Machine-learning estimates, not calculations

Crystal & Theory & Remark & Work of separation W$_{sep}$ [J m⁻²] \\
\hline
orthorhombic SrBi$_2$Ta$_2$O$_9$ (100) with a cubic AlP (100) overlayer & ML-predicted r²SCAN+rVV10 & - & 2.9 \\
hexagonal WN (10$\bar{1}$0) with a hexagonal YCu$_5$ (11$\bar{2}$1) overlayer & ML-predicted r²SCAN+rVV10 & - & 2.4 \\
Pnnm Ti2Se(100) on Fm-3m Co(100) & ML-predicted r²SCAN+rVV10 & - & 4.1 \\
cubic LiZn (100) with a D8m W$_5$Si$_3$ (100) overlayer & ML-predicted r²SCAN+rVV10 & - & 2.2 \\
Pnma PtSi(100) on P6/mmm CoSn(20-21) & ML-predicted r²SCAN+rVV10 & - & 2.5 \\
α-Al (100) with a cubic Co$_2$MnSi (110) overlayer & ML-predicted r²SCAN+rVV10 & - & 3.4 \\
cubic ZnGa$_2$O$_4$ (100) with a cubic TaIr$_3$ (100) overlayer & ML-predicted r²SCAN+rVV10 & this method failed a lab check: work of separation & 3.1 \\
CuAu-type NbIr (110) with a cubic CoGa (110) overlayer & ML-predicted r²SCAN+rVV10 & - & 4.5 \\
hexagonal Cd (0001) with an orthorhombic Pd$_3$S (001) overlayer & ML-predicted r²SCAN+rVV10 & - & 2.4 \\
Mo (110) coating on C-terminated Ti$_3$AlC (111) & ML-predicted r²SCAN+rVV10 & this method has passed no lab check, and failed one on pairs that react & 5.4 \\
P63mc BeO(11-20) on F-43m YNiBi(110) & ML-predicted r²SCAN+rVV10 & - & 0.7 \\
tetragonal Cu$_2$CdSnS$_4$ (001) with a cubic CoSi$_2$ (110) overlayer & ML-predicted r²SCAN+rVV10 & this method failed a lab check: work of separation & 0.9 \\
cubic CsCl (110) with a tetragonal BaTiO$_3$ (110) overlayer & ML-predicted r²SCAN+rVV10 & - & 0.8 \\
orthorhombic Pb$_2$OClF (010) with a monoclinic V$_2$Se$_9$ (110) overlayer & ML-predicted r²SCAN+rVV10 & - & 0.5 \\
hexagonal Re (0001) with a Fe2P-type Pd$_2$Si (11$\bar{2}$1) overlayer & ML-predicted r²SCAN+rVV10 & - & 4.2 \\
Fm-3m SnTe(100) on P-3m1 CaMg2Bi2(10-11) & ML-predicted r²SCAN+rVV10 & - & 0.6 \\